# Neural-network predictions for possibly hypothetical materials

Task: estimate the ML-r²SCAN+U result for the (110) surface of InMoSbO6 (P42nm).
Answer: ionization energy 5.60 eV

Task: estimate the ML-r²SCAN+U result for a (110)-oriented BWO4 surface (No. 14).
Answer: ionization energy 6.16 eV

Task: estimate the ML-r²SCAN+D4 result for a (011)-oriented Gd26H26O2N10S14 surface (No. 2).
Answer: ionization energy 4.01 eV

Task: estimate the ML-r²SCAN result for the (010) surface of LiAsO3 (Pnna).
Answer: ionization energy 7.97 eV

Task: estimate the ML-r²SCAN+U+rVV10 result for the (120) surface of CuSiO3 (Pmc21).
Answer: ionization energy 7.08 eV

Q: What does ML-r²SCAN give for a (010)-oriented Sn9Zn7Mg7BaO33 surface (No. 7)?
A: The ionization energy is 6.02 eV.

Q: What does ML-r²SCAN give for a (110)-oriented half-Heusler ZnLiP surface?
A: The ionization energy is 4.17 eV.

Task: estimate the ML-r²SCAN result for a (131)-oriented Sr2Ca3Ge2N6 surface (No. 12).
Answer: ionization energy 3.02 eV

Task: estimate the ML-r²SCAN result for a (120)-oriented VCr5Ge2Bi2O16 surface (No. 2).
Answer: ionization energy 4.50 eV

Task: estimate the ML-r²SCAN+rVV10 result for a (010)-oriented EuPSe3 surface (No. 14).
Answer: ionization energy 4.32 eV

Task: estimate the ML-r²SCAN result for the (112) surface of Li3MgBe2P3 (I4mm).
Answer: ionization energy 4.12 eV

Task: estimate the ML-r²SCAN result for the (001) surface of CuFeO2 (Cccm).
Answer: ionization energy 5.03 eV

Q: What does ML-r²SCAN+rVV10 give for a (0001)-oriented Pb3Rb2S4 surface (No. 166)?
A: The ionization energy is 2.03 eV.

Task: estimate the ML-r²SCAN+U result for a (110)-oriented Ni31GeO32 surface (No. 221).
Answer: ionization energy 4.84 eV

Q: What does ML-r²SCAN+rVV10 give for a (10-1)-oriented CrKP2SeS6 surface (No. 5)?
A: The ionization energy is 5.77 eV.

Q: What does ML-r²SCAN give for the (010) surface of CeThCd2As2N2 (P-1)?
A: The ionization energy is 4.25 eV.

Task: estimate the ML-r²SCAN result for the (110) surface of NaSrSnTaO6 (F-43m).
Answer: ionization energy 6.41 eV

Task: estimate the ML-r²SCAN result for the (001) surface of La2W3O12 (P-421m).
Answer: ionization energy 8.53 eV

Q: What does ML-r²SCAN+rVV10 give for a (110)-oriented ordered Ge0.4Si0.6Se surface (No. 2)?
A: The ionization energy is 5.22 eV.

Task: estimate the ML-r²SCAN result for a (001)-oriented Fe2NiSSe2 surface (No. 59).
Answer: ionization energy 5.17 eV

Q: What does ML-r²SCAN give for a (001)-oriented ScRbO2 surface (No. 15)?
A: The ionization energy is 4.18 eV.

Q: What does ML-r²SCAN give for a (001)-oriented V2BaK2O7 surface (No. 139)?
A: The ionization energy is 3.92 eV.

Task: estimate the ML-r²SCAN result for the (010) surface of YBiCe2O6 (Pmc21).
Answer: ionization energy 2.84 eV

Task: estimate the ML-r²SCAN result for a (10-2)-oriented GePo2O6 surface (No. 14).
Answer: ionization energy 6.44 eV

Task: estimate the ML-r²SCAN result for a (001)-oriented CdBa4O5 surface (No. 87).
Answer: ionization energy 3.24 eV

Task: estimate the ML-r²SCAN result for the (0001) surface of LaYTeO6 (P-31c).
Answer: ionization energy 5.30 eV

Q: What does ML-r²SCAN give for a (101)-oriented Mn3Mg2O6 surface (No. 15)?
A: The ionization energy is 4.19 eV.

Task: estimate the ML-r²SCAN+U+rVV10 result for the (302) surface of PbMnGeO4 (Pnma).
Answer: ionization energy 5.06 eV

Q: What does ML-r²SCAN give for a (100)-oriented Zr2Hf4P3N3O3 surface (No. 1)?
A: The ionization energy is 5.10 eV.

Task: estimate the ML-r²SCAN result for a (001)-oriented RbK3Cl2F2 surface (No. 1).
Answer: ionization energy 5.95 eV

Task: estimate the ML-r²SCAN result for a (110)-oriented MoTiNiO6 surface (No. 1).
Answer: ionization energy 7.46 eV

Task: estimate the ML-r²SCAN result for the (100) surface of Ba3AsN (Pnma).
Answer: ionization energy 1.72 eV